Estimates from a network trained on simulations for known or invented materials (not calculations).

When a Hf₂Sc₂O₇/Si gate stack is calculated with ML-r²SCAN with hybrid band edges (remark: a learned potential made the glass; this method failed a lab check), the conduction band offset (Hf₂Sc₂O₇ relative to Si) is 1.5 eV.